{"formula": "La2Nb3Ru intermetallic", "sg": "P6_3/mmc, no. 194", "case": "(10-11)-oriented surface", "xc": "ML-r²SCAN", "surface formation energy [J/m^2]": 1.3}
{"formula": "N3 O1 Sc4", "sg": "Pm-3m, no. 221", "xc": "ML-r²SCAN", "bulk modulus K [GPa]": 212}